* cadmium beryllium selenide CdBeSe2 (space group Pna21), (120)-oriented surface: ML-DFT-r2SCAN IP 6.09 eV
* potassium tellurate(VI) (space group I4/mmm), (001)-oriented surface: ML-DFT-r2SCAN IP 4.35 eV
* In2Sr3Ge3O12(110) (space group Ia-3d): ML-r2SCAN+rVV10 IP 5.40 eV
* Ge3O3N2 (space group Cmcm), (130) surface: ML-r2SCAN+rVV10 IP 6.34 eV
* BaSrYNbO6 (space group P42/n), (211) surface: ML-DFT-r2SCAN IP 5.43 eV
* LaTh2LiAs4 (space group I-42d), (110) surface: ML-DFT-r2SCAN IP 4.44 eV
* lanthanum mononitride(10-11) (space group P63mc): ML-r2SCAN+rVV10 IP 2.26 eV
* PmLa3Po6(010) (space group Cmc21): ML-DFT-r2SCAN (remark: 4f levels left out) IP 4.83 eV
* Cr3O5 (space group P2/c), (121) surface: ML-r2SCAN+U+rVV10 IP 5.95 eV
* potassium nickel chloride K3Ni2Cl7 (space group I4/mmm), (105)-oriented surface: ML-r2SCAN+U+rVV10 IP 6.70 eV
* ScGaS3 (space group P31c), (10-10) surface: ML-r2SCAN+rVV10 IP 6.28 eV
* W2Se3S(10-10) (space group P63/mmc): ML-r2SCAN+rVV10 IP 5.07 eV
* GeSiBr(0001) (space group P63/mmc): ML-r2SCAN+rVV10 IP 5.31 eV
* KNaTeS3 (space group P-3), (21-30) surface: ML-DFT-r2SCAN IP 5.14 eV
* Cu2ZnGeS4 (space group I-42m), (001) surface: ML-DFT-r2SCAN IP 4.91 eV
* TaCa3Sb3O(001) (space group Pnma): ML-r2SCAN+rVV10 IP 4.20 eV